Estimated by a model fitted to DFT

Task: estimate the ML-predicted r2SCAN+rVV10 result for F-43m SiGe(110) on Pnma Sb2S3(101).
Answer: work of separation W_sep 0.95 J/m²